Surrogate-model predictions

crystal & system & method & binding energy (positive if they attract) (C_O(-1) + Fe_Al(-1) → C_O–Fe_Al(-2)) [eV] \\
\hline
α-alumina & complex formed by C substituting for O and Fe substituting for Al & estimated HSE06 & 0.2 \\